Learned estimates of DFT results for known or invented materials (not calculations).

We ran ML-hybrid DFT (HSE06) on V_Mo in ordered W0.5Mo0.5TeS (P-6m2, No. 187) (remark: further charges may be stable) and found that its transition level above valence band (0/-1) is 0.7 eV. When Pd_In in copper indium disulfide (CuInS2) (I-42d, No. 122) is calculated with ML-r²SCAN with HSE06 band edges (remark: further charges may be stable), the transition level above valence band (0/-1) is 0.7 eV.